This document contains no calculations or measurements, only machine-learned estimates of what each named method would give. Some random noise has been added.

The predicted interface segregation energy (lowest-energy interface site minus semiconductor bulk site) for interstitial Ru where YCu2 meets Si(111) (remark: an idealized interface), using ML-predicted DFT (r2SCAN), is -2.1 eV.
For a single Zn interstitial sitting between the Au (fcc) film and the Si(001) surface (remark: an idealized interface), the segregation energy per atom (most stable interface position minus a position inside the semiconductor) expected from ML-predicted DFT (r2SCAN) is -2.4 eV.
Q: What is the ML-predicted DFT (r2SCAN) bulk-to-interface transfer energy (dopant energy at the best interface site minus that in the semiconductor) for one Al atom in an interstitial position in the interfacial region of NbAl3/Si(001) (remark: an idealized interface)? A: -1.5 eV.
Question: For the Mg (hcp)/Si(111) interface with the W_i defect (remark: an idealized interface), what is the segregation energy (final minus initial energy as the dopant leaves the semiconductor interior for the best interface site) in ML-predicted DFT (r2SCAN)? Answer: -1.15 eV.
Method: ML-predicted DFT (r2SCAN); property: best-site segregation energy; structure: an interstitial Na atom at the interface between Sb and SiGe(001) (remark: an idealized interface); value: -2.3 eV.
The value we adopt for the ML-predicted DFT (r2SCAN) bulk-to-interface segregation energy of Te on a host lattice site at the plane of contact between LaSi and Ge(110) (remark: an idealized interface) is -2.79 eV.
The segregation energy (negative when the best interface site is more stable than a site inside the semiconductor) obtained with ML-predicted DFT (r2SCAN) for the CoSi2/Ge(111) interface with one Na atom in an interstitial position (remark: an idealized interface) is -0.7 eV.
In the case of an interstitial vanadium atom at the Si(111) face beneath a layer of CuGa2 (remark: an idealized interface), the dopant segregation energy from ML-predicted DFT (r2SCAN) is -0.8 eV.
